# Surrogate-model predictions for known or invented materials (not first-principles results)

- hexagonal barium nickelate (11-20) with a bcc tungsten(110) overlayer: ML-r2SCAN+rVV10 with HSE06 band edges (remark: this method failed a lab check) electron barrier 0.44 eV
- cubic RuGe(100) with a cubic HoTl(110) overlayer: ML-r2SCAN+rVV10 with HSE06 band edges (remark: this method failed a lab check; 4f levels left out) electron barrier 0.32 eV
- P6/mmm TaB2(10-11) on I-43d Bi4Si3O12(100): ML-r2SCAN+rVV10 with HSE06 band edges (remark: this method failed a lab check) electron barrier 2.18 eV
- orthorhombic LaAsTe(101) with an orthorhombic platinum silicide (101) overlayer: ML-r2SCAN+rVV10 with HSE06 band edges (remark: this method failed a lab check) electron barrier 0.21 eV
- tetragonal AlInP2(100) [zincblende (110)] with a cubic YMg(100) overlayer: ML-r2SCAN+rVV10 with HSE06 band edges (remark: this method failed a lab check) electron barrier 0.97 eV
- orthorhombic bismuth sulfide (100) with an orthorhombic nickel germanide (011) overlayer: ML-r2SCAN+rVV10 with HSE06 band edges (remark: this method failed a lab check) electron barrier -0.13 eV
- P6/mmm YGa2(0001) on Fm-3m LiBr(100): ML-r2SCAN+rVV10 with HSE06 band edges (remark: this method failed a lab check) electron barrier 1.40 eV
- Pm-3n Nb3Au(111) on P-1 HfZrO4(110) [baddeleyite (110)]: ML-r2SCAN+rVV10 with HSE06 band edges (remark: this method failed a lab check) electron barrier 1.10 eV
- Pmmn CuTe(001) on P63/mmc InGaO3(0001): ML-r2SCAN+rVV10 with HSE06 band edges (remark: this method failed a lab check) electron barrier 0.22 eV
- monoclinic bismuth oxide (010) with a fluorite-type nickel disilicide (111) overlayer: ML-r2SCAN+rVV10 with HSE06 band edges (remark: this method failed a lab check) electron barrier 0.86 eV
- Pm-3m PrB6(111) on I-42d SiO2(110): ML-r2SCAN+rVV10 with HSE06 band edges (remark: this method failed a lab check; 4f levels left out) electron barrier 3.02 eV
- I4/mcm Co2B(110) on I-42d CuBSe2(110): ML-r2SCAN+rVV10 with HSE06 band edges (remark: this method failed a lab check) electron barrier 1.56 eV
- trigonal Ho2O2Se(0001) with a hexagonal Ta3AlC2(0001) overlayer: ML-r2SCAN+rVV10 with HSE06 band edges (remark: this method failed a lab check; 4f levels left out) electron barrier 0.77 eV
- neodymium(III) selenide (0001) [R-3m] with a cubic LaPd3(111) overlayer: ML-r2SCAN+rVV10 with HSE06 band edges (remark: this method failed a lab check; 4f levels left out) electron barrier 0.31 eV
- Im-3m Ta(111) on P41212 MgAs4(100): ML-r2SCAN+rVV10 with HSE06 band edges (remark: this method failed a lab check) electron barrier 0.77 eV
- rhombohedral sodium bifluoride (01-12) with a fcc aluminum(111) overlayer: ML-r2SCAN+rVV10 with HSE06 band edges (remark: this method failed a lab check) electron barrier 2.40 eV